Surrogate-model predictions

With ML-HSE06, we obtain for the lanthanum-fluorine pair (La_Hf–F_O) in m-hafnium oxide (remark: shallow levels aren't counted) a (0/2−) charge transition level below the CBM of 0.09 eV.